Formula & Space group & Functional & Imaginary dielectric function ε2 (interband only) at 3 eV \\
\hline
HgZnO2 & I-42d & ML-r2SCAN & 2.2 \\